Surrogate-model predictions

{"formula": "β-silicon nitride", "sg": "P6_3/m", "case": "Be-Ba pair (Be_i–Ba_Si)", "xc": "ML-HSE06", "remark": "shallow levels aren't counted", "(+2/+1) level relative to the valence band maximum [eV]": 0.46}
{"formula": "wurtzite AlN", "sg": "P63mc", "case": "Ag on Al's site next to a vacancy of N", "xc": "surrogate HSE06", "association energy (positive = bound) for (Ag_Al–Vac_N)^{+1} from Ag_Al^{0} + Vac_N^{+1} [eV]": 3.22}
{"formula": "4H-silicon carbide", "case": "Ni-Mn pair (Ni_Si–Mn_Si)", "xc": "ML-predicted HSE06", "association energy (positive = bound) for neutral defects [eV]": 0.64}
{"formula": "monoclinic ordered Hf0.5Zr0.5O2", "sg": "Pc", "case": "Fe-Cu pair (Fe_Hf–Cu_Hf), an ordered alloy", "xc": "estimated HSE06", "association energy (positive = bound) for (Cu_Hf–Fe_Hf)^{-1} from Cu_Hf^{-1} + Fe_Hf^{0} [eV]": 0.53}
{"formula": "zinc selenide (ZnSe)", "case": "C-C pair (C_i–C_Zn)", "xc": "ML-predicted HSE06", "association energy (positive = bound) for p-type limit, E_F = E_v [eV]": 0.59}
{"formula": "CaF2", "sg": "Fm-3m", "case": "Ga on Ca's site next to P on Ca's site", "xc": "surrogate HSE06", "association energy (positive = bound) for (Ga_Ca–P_Ca)^{0} from Ga_Ca^{+1} + P_Ca^{-1} [eV]": 1.18}
{"formula": "anatase titanium dioxide", "sg": "I4_1/amd", "case": "Y diffusing interstitially, triply positive", "xc": "surrogate r2SCAN", "migration barrier [eV]": 1.21}
{"formula": "ferroelectric orthorhombic hafnia", "case": "Mn-Sr pair (Mn_i–Sr_Hf)", "xc": "estimated HSE06", "association energy (positive = bound) for (Sr_Hf–Mn_i)^{-3} from Sr_Hf^{-2} + Mn_i^{-1} [eV]": 0.05}